# Values estimated by a neural network for known or invented materials (not simulated directly)

Zn6CF16 [I-43m]; ML-r2SCAN; formation energy -2.35 eV/atom
FeSn2Pd16Au [P4/mmm]; ML-r2SCAN; formation energy -0.23 eV/atom